Rough figures, taken from calculations and perturbed at random

Formula, Space group, Case, Theory, Result
monoclinic ordered Hf0.5Zr0.5O2, "Pc, monoclinic", "Sc_Hf–Ta_Hf complex, ordered alloy", approximate HSE, "pair binding energy ((Sc_Hf–Ta_Hf)[+] from Sc_Hf[0] + Ta_Hf[+], energy cost of separating the pair) 0.22 eV"
4H-SiC, -, As_Si–F_i complex, approximate HSE, "pair binding energy (Fermi energy at the conduction band edge, energy cost of separating the pair) 0.26 eV"
monoclinic HfO2, "P21/c, monoclinic", C_O–Li_i complex, approximate HSE, "pair binding energy ((C_O–Li_i)[0] from C_O[−] + Li_i[+], energy cost of separating the pair) 0.74 eV"